These calculated values have been blurred a little, so none is exact

{"compound": "sinoite (disilicon dinitride oxide)", "system": "complex of an interstitial hydrogen atom and boron at the silicon position", "method": "approximate hybrid DFT (HSE06)", "complex binding energy (positive = bound) for B_Si (q = -1) + Hᵢ (q = +1) → (B_Si–Hᵢ) (q = 0) [eV]": 1.45}
{"compound": "alpha-quartz SiO2", "space_group": "P3221", "system": "C on Si's site next to interstitial Cu", "method": "approximate hybrid DFT (HSE06)", "remark": "C_Si–Cu_i(-3) can rearrange into a lower defect; the host may rearrange around C_Si–Cu_i(-3); some electrons of C_Si–Cu_i(-3) may be the host's own; C_Si–Cu_i(-3) may not be converged; C_Si–Cu_i can rearrange into a lower defect; some electrons of C_Si(-2) may be the host's own; the host may rearrange around C_Si(-2); the host may rearrange around Cu_i(-1)", "complex binding energy (positive = bound) for Fermi level at the conduction band minimum [eV]": 1.74}
{"compound": "monoclinic zirconia", "space_group": "P2₁/c", "system": "complex of strontium at the zirconium position and carbon at the oxygen position", "method": "approximate hybrid DFT (HSE06)", "complex binding energy (positive = bound) for C_O (q = +1) + Sr_Zr (q = -2) → (C_O–Sr_Zr) (q = -1) [eV]": 0.71}
{"compound": "monoclinic hafnium oxide", "system": "complex of lutetium at the hafnium position and barium at the hafnium position", "method": "approximate hybrid DFT (HSE06)", "complex binding energy (positive = bound) for Fermi level at the conduction band minimum [eV]": -0.54}